{"formula": "orthorhombic FeVW₆", "sg": "Cmmm, No. 65", "xc": "ML-r2SCAN meta-GGA", "interband ε2 (2 eV)": 27}
{"formula": "tetragonal W₂Ru₅Ir", "sg": "I4/mmm, No. 139", "xc": "ML-r2SCAN meta-GGA", "interband ε2 (2 eV)": 42}
{"formula": "Pd9In2Sb", "sg": "P4/mmm", "xc": "ML-r2SCAN meta-GGA", "interband ε2 (2 eV)": 29}
{"formula": "tetragonal VMn₄Os₃", "sg": "P4/mmm, No. 123", "xc": "ML-r2SCAN meta-GGA", "interband ε2 (2 eV)": 29}
{"formula": "CoGaAl", "sg": "Cmmm", "xc": "ML-r2SCAN meta-GGA", "interband ε2 (2 eV)": 10}
{"formula": "orthorhombic Ir₂Pd₄Sb₃", "sg": "Amm2, No. 38", "xc": "ML-r2SCAN meta-GGA", "interband ε2 (2 eV)": 19}
{"formula": "tetragonal Y₂Rh₅InZr₂", "sg": "P4/mbm, No. 127", "xc": "ML-r2SCAN meta-GGA", "interband ε2 (2 eV)": 15}
{"formula": "LaRu2ZrN", "sg": "Cmcm", "xc": "ML-r2SCAN meta-GGA", "interband ε2 (2 eV)": 24}
{"formula": "orthorhombic Ca₅Ga₆", "sg": "Cmmm, No. 65", "xc": "ML-r2SCAN meta-GGA", "interband ε2 (2 eV)": 16}
{"formula": "tetragonal Mg₄Pt₅Sn", "sg": "P4/mmm, No. 123", "xc": "ML-r2SCAN meta-GGA", "interband ε2 (2 eV)": 15}
{"formula": "monoclinic Ta₆NiRu₅", "sg": "C2/m, No. 12", "xc": "ML-r2SCAN meta-GGA", "interband ε2 (2 eV)": 30}
{"formula": "hexagonal Sc₄AuMgC₂", "sg": "P-6m2, No. 187", "xc": "ML-r2SCAN meta-GGA", "interband ε2 (2 eV)": 15}
{"formula": "hexagonal Zn₂CuAl₃", "sg": "P6₃/mmc, No. 194", "xc": "ML-r2SCAN meta-GGA", "interband ε2 (2 eV)": 30}
{"formula": "monoclinic In₂MgAl₄", "sg": "C2/m, No. 12", "xc": "ML-r2SCAN meta-GGA", "interband ε2 (2 eV)": 23}
{"formula": "orthorhombic Ba₂Pd₅Ge₄", "sg": "Cmce, No. 64", "xc": "ML-r2SCAN meta-GGA", "interband ε2 (2 eV)": 14}
{"formula": "tetragonal Mg₉In₁₂HRu₃Au₁₂", "sg": "P-4m2, No. 115", "xc": "ML-r2SCAN meta-GGA", "interband ε2 (2 eV)": 18}